Task: estimate the ML-r2SCAN meta-GGA result for Ga3ZrO6 (P21/c, no. 14) (at T = 300 K).
Answer: median mean free path of heat-carrying phonons 15.9 nm

Q: What does ML-r2SCAN meta-GGA give for MoFeGe (F-43m, no. 216) (at T = 300 K)?
A: The median mean free path of heat-carrying phonons is 49 nm.

Task: estimate the ML-r2SCAN meta-GGA result for TiAg2Mo2Pb2O13 (P-1, no. 2) (at T = 300 K).
Answer: median mean free path of heat-carrying phonons 4.2 nm

Q: What does ML-r2SCAN meta-GGA give for C5H5Br2N (Pca21) (at 300 K)?
A: The median mean free path of heat-carrying phonons is 9.3 nm.

Q: What does ML-r2SCAN meta-GGA give for NH4CH2NS2 (Cc, no. 9) (at T = 300 K)?
A: The median mean free path of heat-carrying phonons is 9.1 nm.

Task: estimate the ML-r2SCAN meta-GGA result for Ce2BiCuS5 (Pnma, no. 62) (at T = 300 K).
Answer: median mean free path of heat-carrying phonons 21.4 nm

Q: What does ML-r2SCAN meta-GGA give for Y2Te4O11 (C2/c, no. 15) (at T = 300 K)?
A: The median mean free path of heat-carrying phonons is 28.9 nm.

Q: What does ML-r2SCAN meta-GGA give for MgBeN2 (I-42d) (at 300 K)?
A: The median mean free path of heat-carrying phonons is 54 nm.